Surrogate-model predictions

Calculations on C_O-Be_i in sapphire (aluminium oxide) with surrogate HSE06 (remark: shallow levels aren't counted) yield a transition level above valence band (+5/+4) of 1.35 eV.

Calculations on Ca_Zr-W_Hf in ordered Hf0.5Zr0.5O2 (Pc, #7) (modeled as an ordered alloy) with ML-predicted HSE06 (remark: shallow levels aren't counted) yield a transition level above valence band (-5/-6) of 5.56 eV.

Calculations on V_Hf-V_Hf in m-hafnium dioxide with ML-estimated HSE06 (remark: shallow levels aren't counted) yield a transition level above valence band (0/-2) of 1.73 eV.